Surrogate-model predictions

Au in place of one Si atom next to Re replacing a C atom in 4H-SiC was studied in ML-predicted HSE06 (remark: shallow levels aren't counted), where its +2/+1 level, VBM-referenced equals 0.73 eV.
Manganese migration by the interstitial mechanism in Sc2O3 in Ia-3 (bixbyite, charge +1) was studied in ML-HSE06, where its migration barrier equals 1 eV.
Within ML-HSE06, a complex of substitutional Cl on the O site and a single Ga atom replacing O at nearest-neighbour separation in baddeleyite (ZrO2) (remark: shallow levels aren't counted) is found to have a charge transition level (-2/-3) below the conduction band minimum of 0.05 eV.
Substitutional O on the N sublattice beside Na replacing a Ga atom in wurtzite GaN in P63mc was studied in ML-HSE06, where its neutral binding energy equals 4.05 eV.
Na on Hf's site next to interstitial Ni in polar orthorhombic HfO2 in Pca21 was studied in ML-HSE06, where its binding energy (positive if they attract) (Fermi level at the host's own trapped hole's level) equals 0.7 eV.
The 1NN complex of the V_O defect with Sb on the Al sublattice in α-Al2O3 was studied in estimated HSE06 (remark: shallow levels aren't counted), where its transition level below conduction band (0/-1) equals 1.76 eV.
Within ML-predicted HSE06, the Zr monovacancy next to one Y atom in place of a host Zr atom in Hf0.5Zr0.5O2 in hafnia's polar orthorhombic form, with Hf and Zr in alternate (001) planes is found to have a binding energy (Fermi level at the host's own trapped hole's level) of 0.79 eV.
The 1NN complex of Pt substituting for Si with interstitial Cl in diamond cubic Si was studied in surrogate HSE06, where its association energy for Pt_Si(0) + Cl_i(+1) → Pt_Si–Cl_i(+1) equals 0.96 eV.
Within ML-predicted HSE06, the nearest-neighbour configuration of one S atom in place of a host O atom and the K_i defect in beta-Ga2O3 in C2/m is found to have a binding energy associated with S_O(+2) + K_i(+1) → S_O–K_i(+3) of -0.51 eV.
Within ML-predicted HSE06, the Sc_Al-Si_N pair in wurtzite AlN is found to have a neutral binding energy of 0.23 eV.
Al on Ge's site next to C on O's site in rutile GeO2 was studied in ML-predicted HSE06 (remark: shallow levels aren't counted), where its position of the -1/-2 level above the VBM equals 2.98 eV.
A Fe atom occupying an In site next to Si in place of one Ga atom in crystalline InGaZnO4, with Ga and Zn ordered in rows was studied in ML-HSE06, where its binding energy (positive if they attract) (between neutral defects) equals 0.76 eV.
Within ML-predicted HSE06, substitutional carbon on the oxygen sublattice next to indium replacing a zinc atom in B4 ZnO is found to have a binding energy (positive if they attract) (C_O(-1) + In_Zn(+1) → C_O–In_Zn(0)) of 0.97 eV.
The Nb_Zn-Zr_Zn complex in zinc-blende ZnTe was studied in ML-estimated HSE06, where its binding energy (positive if they attract) (Nb_Zn(0) + Zr_Zn(+2) → Nb_Zn–Zr_Zn(+2)) equals 0.18 eV.
Li occupying one Be site directly beside an extra Fe atom between lattice sites in wurtzite BeO was studied in ML-estimated HSE06 (remark: shallow levels aren't counted), where its thermodynamic charge transition level (0/-1) from the valence band equals 6.42 eV.
Zn substituting for Y and a single Ca atom replacing Y on neighbouring sites in cubic Y2O3 in Ia-3 was studied in ML-HSE06, where its pair binding energy at total charge +1 equals 0.86 eV.